A fitted model's guesses for possibly hypothetical materials (not calculations).

ErPt₃ on a Si(111) substrate, with N segregation
functional: ML-r²SCAN
interface energy: -0.39 J/m²

Hf3Rh5 on GaN(0001)
functional: ML-r²SCAN
interface energy: 1.65 J/m²

Ni4B3 on GaN(000-1)
functional: ML-r²SCAN
interface energy: 1.82 J/m²

ScPd3 on GaN(0001)
functional: ML-r²SCAN
interface energy: 1.13 J/m²